Calculated results with some random noise added

| Formula | Symmetry | Case | Functional | Remark | Result |
|---|---|---|---|---|---|
| HfO2 | Pca21 | C migration by the vacancy mechanism, polar orthorhombic, on O's site, paired with a vacancy of O, charge 0 | approximate r2SCAN | - | rate-limiting migration barrier (along [0 0 1]) 1.64 eV |
| BAs | - | Cu on interstitial sites in charge state +1, zinc-blende | approximate r2SCAN | - | long-range migration barrier (in all three dimensions) 1.49 eV |
| zircon (ZrSiO4) | - | substitutional N on the O sublattice next to a vacancy on the O site | approximate HSE06 | N_O–v_O(+4) may not be converged | binding energy of the pair in charge state +4 -0.61 eV |
| α-quartz SiO2 | - | P substituting for Si beside Mg replacing a Si atom | approximate HSE06 | the host may rearrange around Mg_Si–P_Si(+1) | +1/0 thermodynamic level below the CBM 6.47 eV |
| zinc-blende GaAs | - | complex of gallium on the arsenic site and a Li_i interstitial | approximate HSE06 | - | ε(+1/0) referenced to the valence band edge 0.33 eV |
| TiO2 | P42/mnm | Sc migration by the vacancy mechanism, rutile, on Ti's site, paired with a vacancy of Ti, charge -5 | approximate r2SCAN | The guest and the vacancy have formal charges of one sign, so they may repel, and be kept together only by the definition | migration barrier (in all three dimensions) 2.03 eV |
| LaAlO3 | R-3c | Be migration by the interstitial mechanism, rhombohedral, charge +2 | approximate r2SCAN | - | energy barrier for diffusion (excluding formation) (in all three dimensions) 1.5 eV |
| β-Si3N4 | - | Ge on Si's site next to P on Si's site | approximate HSE06 | Ge_Si–P_Si(-3) has rearranged away from the named sites; some electrons of Ge_Si–P_Si(-3) may be the host's own | energy released by the reaction Ge_Si(-2) + P_Si(-1) → Ge_Si–P_Si(-3) -0.5 eV |
| diamond-cubic Ge | Fd-3m | 1NN complex of a single N atom replacing Ge with the N-on-Ge substitution | approximate HSE06 | - | E_B (neutral) 1.92 eV |
| m-ZrO2 | - | Nb_Zr-V_Zr pair | approximate HSE06 | the host may rearrange around Nb_Zr–v_Zr(+1); the host may rearrange around Nb_Zr–v_Zr(0) | transition level for +1/0 relative to the VBM 1.46 eV |
| zinc-blende ZnSe | - | complex of N in place of one Se atom and an extra, interstitial H atom | approximate HSE06 | - | binding energy for E_F pinned at the conduction band's bottom 0.84 eV |
| 3C-SiC | - | Te_Si-V_Si pair in the +1 charge state, unpaired electrons: 1 | approximate HSE06 | - | long-range migration barrier (in all three dimensions) 6.35 eV |
| wurtzite ZnO | - | nearest-neighbour configuration of Cl on the O sublattice and a single Ag atom replacing Zn | approximate HSE06 | - | +1/0 level relative to the VBM 0.73 eV |
| 2H-WSe2 | - | P_Se-V_Se complex | approximate HSE06 | - | binding energy (positive if they attract) (P_Se(0) + v_Se(0) → P_Se–v_Se(0)) 0.55 eV |
| SiGe, ordered as zinc blende (the real alloy is random) | - | vacant Ge site immediately neighbouring the Si vacancy | approximate HSE06 | v_Ge–v_Si(0) can rearrange into a lower defect; v_Ge–v_Si can rearrange into a lower defect | ε(0/-1) referenced to the valence band edge 0.44 eV |
| HfZrO4 | Pc | N on the O sublattice as a nearest neighbour of a single Y atom replacing Hf, an ordered alloy | approximate HSE06 | the host may rearrange around N_O–Y_Hf(+6); N_O–Y_Hf(+6) may not be converged; the host may rearrange around N_O–Y_Hf(+4); N_O–Y_Hf(+4) may not be converged | energy of the +6/+4 transition above the valence band top 0.65 eV |
| rutile GeO2 | P42/mnm | Sb_Ge-Si_Ge pair | approximate HSE06 | - | energy released by the reaction Sb_Ge(+1) + Si_Ge(0) → Sb_Ge–Si_Ge(+1) 0.05 eV |
| InGaAs2 | P-4m2 | interstitial Be, q = +2, ordered zinc-blende | approximate HSE06 | - | migration barrier (within the (0 0 1) plane) 0.99 eV |
| In2O3 | Ia-3 | Be migration by the vacancy mechanism, bixbyite, on In's site, paired with a vacancy of In, charge -4 | approximate r2SCAN | The guest and the vacancy have formal charges of one sign, so they may repel, and be kept together only by the definition | hopping barrier for long-range diffusion (in all three dimensions) 1.96 eV |
| silicon | - | As atom occupying a Si site paired with C at a Si site | approximate HSE06 | - | neutral binding energy 0.81 eV |
| wurtzite AlN | P63mc | complex of O replacing a N atom and interstitial H | approximate HSE06 | at or just beyond a band edge in HSE06 | 0/-2 level relative to the VBM 5.48 eV |
| B3 AlAs | - | V_As-H_i complex | approximate HSE06 | - | ε(+2/0) − E_V 1.19 eV |
| InGaZnO4 | P2/m | empty In lattice site in the first coordination shell of a single Zn atom replacing Ga, an ordered alloy | approximate HSE06 | Zn_Ga–v_In(0) can rearrange into a lower defect; the host may rearrange around Zn_Ga–v_In(0); Zn_Ga–v_In can rearrange into a lower defect; the host may rearrange around v_In(0) | pair binding energy (Zn_Ga(0) + v_In(0) → Zn_Ga–v_In(0)) 0.56 eV |
| diamond | - | Si_C substitution beside substitutional Ge on the C sublattice | approximate HSE06 | - | charge-neutral pair binding energy -2.81 eV |
| wurtzite GaN | P63mc | As-on-N substitution next to P on the N sublattice | approximate HSE06 | - | thermodynamic +2/+1 level above the valence band 1.07 eV |
| beta-Ga2O3 | - | C_O-In_Ga complex | approximate HSE06 | C_O–In_Ga(+4) may not be converged | binding energy (positive if they attract) (C_O(+4) + In_Ga(0) → C_O–In_Ga(+4)) -0.43 eV |
| zinc-blende InP | - | substitutional C on the P sublattice paired with substitutional Cd on the In sublattice | approximate HSE06 | C_P–Cd_In can rearrange into a lower defect | ε(-1/-2) − E_V 0.17 eV |
| α-Al2O3 | R-3c | substitutional Zr on the Al sublattice | approximate HSE06 | - | transition level above valence band (+1/0) 6.12 eV |
| SnO | - | S_O bound to a nearest-neighbour O vacancy, q = +2, tetragonal | approximate HSE06 | - | diffusion barrier (within the (0 0 1) plane) 0.59 eV |
| TiN | Fm-3m | F on N moving with a neighbouring V_N, rock-salt | approximate r2SCAN | - | migration barrier (in all three dimensions) 2.47 eV |
| hexagonal La2O3 | - | interstitial Ru atom in charge state +1, unpaired electrons: 1 | approximate r2SCAN | - | migration barrier (within the (0 0 1) plane) 1.63 eV |
| rutile SnO2 | P42/mnm | complex of the Sb-on-Sn substitution and Sb occupying one Sn site at nearest-neighbour separation | approximate HSE06 | - | binding energy (positive if they attract) (Fermi level at mid-gap) -0.83 eV |